| compound | symmetry | theory | result |
|---|---|---|---|
| B1 Cu5 Ga1 Pd4 Zr1 | No. 63 | ML-r2SCAN | ħω_p 3.82 eV |
| Cr1 Ni1 O2 | No. 47 | ML-r2SCAN+U | ħω_p 1.90 eV |
| Ga1 In2 Pd5 | No. 55 | ML-r2SCAN | ħω_p 4.40 eV |
| Sb1 V1 Y1 | No. 139 | ML-r2SCAN | ħω_p 2.31 eV |
| Bi1 Co14 Mn8 Sb8 Sn4 | No. 174 | ML-r2SCAN | ħω_p 2.66 eV |
| In2 Li1 Mg1 | No. 216 | ML-r2SCAN | ħω_p 7.16 eV |
| Au4 Bi1 Ca3 Ir2 Sn1 | No. 35 | ML-r2SCAN | ħω_p 3.33 eV |
| C4 Hf3 Ta1 | No. 12 | ML-r2SCAN | ħω_p 5.28 eV |
| Ca2 Fe1 Mn3 Sn4 | No. 115 | ML-r2SCAN | ħω_p 2.05 eV |
| Ca1 Co2 Ti2 V3 Zn11 | No. 215 | an ML model of the bands' velocities (r2SCAN, with PBEsol's spin-orbit correction) | plasma energy ħω_p (r2SCAN) 1.75 eV |
| ScCoPt5Sn | P4/mmm | ML-r2SCAN | ħω_p 3.17 eV |
| Ni4 Rh1 Zn3 | No. 12 | ML-r2SCAN | ħω_p 4.26 eV |